Estimates from a network trained on simulations for materials that may not exist

1. amorphous Zn43In39Ti18 oxide: ML-r2SCAN+rVV10 (remark: a learned potential made the glass) ΔE_f -2.03 eV per atom
2. amorphous (Ta₂O₅)₀.₃₅(TiO₂)₀.₆₀₁(La₂O₃)₀.₀₄₉: ML-r2SCAN+rVV10 (remark: a learned potential made the glass) ΔE_f -3.19 eV per atom
3. amorphous Cr8In4Se88: ML-r2SCAN+rVV10 (remark: a learned potential made the glass) ΔE_f -0.08 eV per atom
4. amorphous (Nb₂O₅)₀.₂₂₇(SiO₂)₀.₄₀₅(MgO)₀.₃₆₈: ML-r2SCAN+rVV10 (remark: a learned potential made the glass) ΔE_f -2.93 eV per atom